ML-DFT (r2SCAN) predicts that Mg1 O1 Sc2 Ti1 (P4/mmm, No. 123) has a plasma energy of 1.84 eV.
ML-DFT (r2SCAN) predicts that BaYO(BO3) (P-1) (temperature: 300) has a Tr(κL)/3 of the isotopically pure material at 300 K (BTE, r2SCAN functional) of 1.87 W/m-K.
ML-r2SCAN+U gives Cu1 La1 O8 S2 Te1 (P21, No. 4) a formation energy of -1.85 eV/atom.
ML-r2SCAN+rVV10 with HSE06 band edges predicts that 1L PtS2 on an Au (100) electrode (remark: this method failed a lab check) has an electron barrier height of 0.91 eV.
ML-r2SCAN+rVV10 predicts that amorphous Hf26Sb24Te35Se15 (remark: a learned potential made the glass) has a dens. of 7.35 g/cm³.
ML-r2SCAN with HSE06's shift predicts that amorphous Ti71Ga17Te12 oxide (remark: a learned potential made the glass; this method failed a lab check) has a predicted Tauc bandgap Eg of 3.88 eV.
ML-r2SCAN+rVV10 with HSE06 band edges gives Pt vacancy in SrPtH3 (C2/c) (in the growth that favours it most) (remark: further charges may be stable) a defect formation enthalpy with the Fermi energy at midgap of 1.64 eV.
ML-hybrid DFT (HSE06) gives a H interstitial defect in Ba4 O19 P6 (I23, No. 197) (remark: further charges may be stable) a (+/0) CTL above the VBM of 4.28 eV.
ML-r2SCAN+rVV10 predicts that amorphous Hf0.81Al0.19O1.71N0.13 (remark: a learned potential made the glass) has an E of 157 GPa.
ML-r2SCAN+rVV10 predicts that the SrSn (010)/RuAl (100) interface (remark: this method failed a lab check) has an interface separation energy of 2.67 J/m².
ML-DFT (r2SCAN) predicts that N7 Sc2 Zr6 (1 1 0) (Fm-3m, No. 225) has a surface energy σ of 2.06 J/m².
ML-DFT (r2SCAN) predicts that NdY2Se5 (Pbam) (remark: 4f levels left out) has a predicted Eg of 0.00 eV.
ML-r2SCAN with hybrid band edges gives amorphous Ge0.6Ba0.4O1.37N0.15 on GaN (remark: a learned potential made the glass; this method failed a lab check) a CBO (insulator − the semiconductor) of 1.16 eV.
ML-hybrid DFT (HSE06) gives O4 Se1 Te1 (Cc, No. 9) a static dielectric constant of 16.4.
ML-DFT (r2SCAN) gives an amorphous SiO2–HfO2 dielectric stack incorporating a layer of Ac–Nb–O with cation fractions of 50% Ac and 50% Nb (remark: a learned potential made the glass; this method failed a lab check; the HfO2 is largely crystalline) a ΔVT of -0.388 V.
ML-r2SCAN+rVV10 with HSE06 band edges gives a substitutional N impurity at the Se site in Ag1 In1 Mg2 Se4 (Cm, No. 8) (remark: further charges may be stable) a (0/−) CTL above the VBM of 0.17 eV.
ML-r2SCAN+rVV10 gives the (21-34) surface of Ba6H8S (R-3) a workfunction of 2.17 eV.
ML-DFT (r2SCAN) predicts that O7 Tc1 Y3 (1 0 0) (C2221, No. 20) (from the bulk band edges) has an IP of 3.34 eV.
ML-DFT (r2SCAN) gives a SiCo gate electrode on ZrO2 (remark: a learned potential made the glass; this method failed a lab check) a metal gate effective work function of 4.09 eV.
ML-r2SCAN+rVV10 with HSE06 band edges predicts that a Ta2C (01-11)/N (100) (Fd-3m) stack (remark: this method failed a lab check) has an electron barrier height of 3.27 eV.
ML-hybrid DFT (HSE06) predicts that Ca1 Ir1 P6 Si1 (P21/c, No. 14) has an optical permittivity ε_opt of 12.0.
ML-DFT-PBEsol predicts that Al1 As1 Be8 Ge1 P1 (P2221, No. 17) has a resistivity ρ at 300 K of 17.7 μΩ·cm.
ML-DFT (r2SCAN) predicts that Au in Cu at 650 K has a free energy of grain boundary segregation of -0.33 eV.
ML-DFT (r2SCAN) gives Cd1 Na2 Sn1 Te4 (I-4, No. 82) a bulk modulus B0 of 21.1 GPa.
ML-r2SCAN+rVV10 predicts that P63mc AlN(11-20) on P-4m2 InGaP2(100) [zincblende (110)] (remark: this method failed a lab check) has an interface separation energy of 1.14 J/m².
ML-r2SCAN+rVV10 with HSE06 band edges predicts that I4/mmm TiAl3(112) on C2/m Al2O3(100) (remark: this method failed a lab check) has an electron barrier height of 2.21 eV.
ML-r2SCAN with HSE06 band edges predicts that the LaGe/InAlAs2 (001) interface (remark: this method failed a lab check) has an electron barrier height of 0.17 eV.
ML-RPBE predicts that Al1 O12 Tl7 (1 1 0) (P422, No. 89) has a RPBE-calculated adsorption energy E_ads for CO of -0.69 eV.
ML-DFT (r2SCAN) gives Ir1 O3 Sr1 (Cmcm, No. 63) a bulk modulus B0 of 173 GPa.
ML-DFT (r2SCAN) gives Li1 O6 P1 U1 (P21/c, No. 14) a predicted Eg of 2.47 eV.
ML-DFT (r2SCAN) gives Sr2SnSe4 (P-1) a Tr(κL)/3 of the isotopically pure material at 300 K (BTE, r2SCAN functional) of 0.70 W/m-K.
ML-DFT (r2SCAN) gives largely disordered Al3Pt on amorphous ZrO2 (remark: a learned potential made the glass) an unrelaxed work of separation of 2.54 J/m².